Estimates, from a fitted model

Columns: ML-estimated fundamental band gap [electron volts]; ML-estimated thermal conductivity [W m⁻¹ K⁻¹]; ML-estimated bulk modulus K [GPa]
ClO, 4.73 2.28 6.7
strontium lanthanum iron oxide (Sr₀.₇La₀.₃FeO₂.₉₈₈), 1.08 2.90 159
zinc mercury telluride (Zn₀.₈₉Hg₀.₁₁Te), 1.69 2.50 48.7
AsSBr, 2.40 1.39 14.5
Eu₀.₉Yb₀.₁B₃O₆, 3.54 7.3 118
copper gallium molybdenum oxide (CuGa₀.₁₅Mo₀.₈₅O₂), 1.41 2.89 151
barium terbium gadolinium sulfide (BaTbGdS₄), 2.71 1.21 63
SeCrO₅, 2.23 5.3 50
barium strontium fluoride (Ba₀.₉₅Sr₀.₀₅F₂), 10.41 4.46 57
praseodymium samarium oxide (Pr₀.₈Sm₁.₂O₃), 4.53 2.07 141
barium zinc palladium oxide (Ba₂Zn₃Pd₇O₁₄), 1.22 3.30 126
Si₀.₂₅Ge₀.₇₅O₂, 5.74 7.3 55
KSbTe₂, 0.50 0.80 24.1
NaCr2BiO5, 1.73 2.31 134
ZrP₂O₈, 5.99 6.8 95
cesium neodymium lead sulfide (CsNdPb₂S₄), 1.91 0.62 33.9
AgMgPS₄ [Pna2₁, No. 33], 2.89 1.03 42.0
Cu₂ZnSeS₄, 1.76 2.09 61
Ca0.6Sr0.4NbNO2, 2.11 2.45 151
sodium lanthanum telluride (NaLaTe₂), 2.33 1.58 28.0
potassium barium molybdenum oxide (K₄BaMo₃O₁₂), 4.21 1.59 33.6
tantalum silver selenide (TaAg₃Se₄), 2.26 0.97 21.6
Sr4BiNbO [I4mm], 0.61 0.77 46.2
HgSe₀.₀₁O₀.₉₉, 2.17 2.39 45.3
HgAg₂GeSe₄ [I-4, No. 82], 0.91 0.471 48.3
K2IrO3, 0.36 2.55 58
Gd₂SiBr₁.₇W₀.₃ [P-3m1, No. 164], 0.05 1.42 36.4
lithium scandium selenide (LiScSe₂), 2.17 2.61 47.6
MoNa₃PO₃, 2.40 2.11 36.9
silver bismuth scandium sulfide (AgBi₀.₉Sc₀.₁S₂), 1.02 0.358 54
Li2.88Ag0.12PS4, 3.40 1.89 35.8
Cd0.12Zn5.88S13, 2.63 2.40 77